{"compound": "chalcopyrite Ga0.5Al0.5P", "system": "Ir incorporated on the Ga sublattice (Ir(Ga))", "method": "ML-r2SCAN with HSE06 band edges", "remark": "further charges may be stable", "(+/0) charge transition level above the VBM [eV]": 0.7}
{"compound": "Ga0.4375In0.5625As/AlSb heterostructure on a (001) GaSb substrate", "method": "ML-HSE06 + spin-orbit coupling", "remark": "this method failed a lab check", "VBO (In0.5625Ga0.4375As − AlSb) [eV]": 0.0}
{"compound": "Zr2AgGe2", "space_group": "#127", "system": "(102) slab", "method": "ML-r2SCAN", "surface energy [J/m2]": 1.4}
{"compound": "BaC6H", "space_group": "#187", "system": "(20-21) slab", "method": "ML-r2SCAN", "vacuum work function [eV]": 2.6}